Within ML-r2SCAN, La₃Zr₂TaN₆ (space group P4mm) is found to have an imaginary part of the dielectric constant due to interband transitions at 3 eV of 3.85.

Within ML-r2SCAN, UAl₅Cr₂Ni₈ (space group I4̄) is found to have an imaginary part of the dielectric constant due to interband transitions at 3 eV of 13.9.

La6Zr4Bi15 (space group P4bm) was studied in ML-r2SCAN, where its imaginary part of the dielectric constant due to interband transitions at 3 eV equals 17.4.

O₆Pd₅Si (space group Cmmm) was studied in ML-r2SCAN, where its imaginary part of the dielectric constant due to interband transitions at 3 eV equals 7.8.

Al₃Co₃B₂ (space group R3m) was studied in ML-r2SCAN, where its imaginary part of the dielectric constant due to interband transitions at 3 eV equals 11.7.

Within ML-r2SCAN, Zn3Ga8B3S2 (space group I4/mmm) is found to have an imaginary part of the dielectric constant due to interband transitions at 3 eV of 20.0.

Sr₄Zn₈Ni₃Bi₃ (space group I4₁md) was studied in ML-r2SCAN, where its imaginary part of the dielectric constant due to interband transitions at 3 eV equals 11.6.

Within ML-r2SCAN+rVV10, MoSbSe₄ (space group C2/m) is found to have an imaginary part of the dielectric constant due to interband transitions at 3 eV of 13.2.